1. Tl2RbSrAl2Po(CO3)2F3 (P3m1): ML-HSE06 predicted Eg (direct) 3.15 eV
2. Te2CaGa2Ge2 (Immm, no. 71): ML-r2SCAN second-order elastic constant C11 94 GPa
3. Au14SnSb (Cm, no. 8): ML-r2SCAN real part of the relative permittivity at 633 nm -15.2
4. Ba2TeSb4As10 (P42/mbc, no. 135), V_Te, in the growth that favours it most: ML-r²SCAN+rVV10 with HSE06 band edges (remark: further charges may be stable) E_f(q = 0, EF = E_VBM) 1.07 eV
5. Y2Se3O12 (Pba2, no. 32), at 300 K: ML-r2SCAN phonon thermal conductivity (κph) 0.73 W/(m·K)
6. (10-10)-oriented YAgGe surface (P-62m, no. 189): ML-r2SCAN average surface stress (fxx + fyy)/2 (positive in tension) 0.50 N/m
7. Cd(0001) on VSi-ended V3Si(001) (A15 structure): ML-r²SCAN+rVV10 (remark: this method failed a lab check) metal–substrate work of adhesion Wa (not exceeding 2σ_metal) 0.92 J/m^2
8. C6B6O2Ba (Pm, no. 6): ML-r²SCAN+rVV10 shifted to the HSE06 gap photon energy at which the direct absorption coefficient reaches 10 μm⁻¹ 2.75 eV